Estimated by a model fitted to DFT

At the estimated hybrid DFT (HSE06) level, the Ga_{Si}–Br_{C} pair in 4H-SiC (space group P6₃mc) shows a pairing energy (positive = bound) for Br_{C}• + Ga_{Si}′ → (Br_{C}-Ga_{Si})× of 1.16 eV.